- As4Li4O15Si3 (space group I-43d, No. 220): ML-r²SCAN static ε_r 7
- WSSe monolayer (S side down)/ZrSiTe interface: ML-r2SCAN+rVV10 work of adhesion W_adh for rigid separation 0.3 J m-2
- Ge dissolved in Co (hcp) at 450 K: ML-r²SCAN Gibbs free energy of grain boundary segregation -0.3 eV
- non-crystalline magnesium zirconium lanthanum oxynitride (Mg0.62Zr0.3La0.08O1.242N0.065): ML-r2SCAN with HSE06's shift (remark: a learned potential made the glass; this method failed a lab check) estimated Tauc band gap 4.6 eV